Estimates, from a fitted model

# ML-estimated bulk modulus B [GPa]; ML-estimated Debye characteristic temperature [K]; ML-estimated hardness [GPa]; ML-estimated room-temperature thermal conductivity [W/(m K)]; ML-estimated volume per atom [Å³ per atom]
CaFe4O7 = 161, 522, 7.1, 5.6, 11.2
ZrBe12 = 125, 981, 12.9, 57, 9.1
Dy2Ti2S7 = 87, 327, 3.41, 0.94, 19.8
BaMg2As2 = 44.8, 318, 4.06, 4.95, 27
PbW5 = 231, 273, 6.8, 17.7, 16.9
KCaMg2Cl7 = 24.2, 254, 0.94, 1.16, 25
CoClO = 38.0, 292, 4.28, 6.2, 15.7
Fe0.25Mg1.75SiO4 = 144, 717, 8.7, 4.26, 10.5
NbBi = 92, 225, 2.45, 4.82, 23
AlPb3 = 43.6, 121, 0.60, 18.9, 28
YbCd2Bi2 = 43.5, 142, 1.22, 1.95, 29
AlNTa2 = 233, 378, 5.5, 25.4, 13.6
Cu1.87Co0.301Mn0.129Fe0.7BO5 = 124, 447, 7.4, 3.85, 10.3
TaZn4FeO8 = 166, 444, 7.4, 2.64, 11.2
Gd2MnFeO6 = 169, 427, 11.1, 2.74, 11.6
LuSiAu2 = 129, 195, 4.13, 19.8, 18.1
PRhO4 = 85, 485, 12.2, 12.2, 11.4
NiCS3 = 36.8, 307, 2.90, 4.72, 16.6
La2Ir2O7 = 179, 391, 9.8, 3.16, 12.7
Si0.9Al0.1S1.984H0.019 = 21.0, 279, 2.43, 3.54, 24
InSe2 = 32.2, 182, 1.47, 1.46, 26
Ti5.032Si2.0288Ge0.5072Al0.432 = 133, 523, 12.1, 8.3, 15.8
Ba0.92Ni4Sb8.63Sn3.37 = 78, 263, 4.95, 13.7, 23
Ce7B2N9 = 146, 393, 12.8, 3.59, 14.2
Te0.67Se0.33 = 20.1, 155, 0.91, 1.52, 31
Ni0.8Fe0.2O = 186, 565, 6.1, 13.6, 9.4
ScAl2.97Ga0.03 = 87, 601, 1.19, 101, 17.2
Pbcn Tl2Cr3S12 = 26.3, 223, 1.98, 1.41, 22
Ni0.2Kr0.8 = 10.4, 116, 0.83, 3.75, 34
Yb2Ge4O11 = 130, 456, 9.8, 4.98, 12.0
R3m Sb1.1Pd0.9 = 102, 219, 3.85, 19.7, 21
Sr(BrO3)2 = 31.9, 257, 1.94, 1.63, 16.4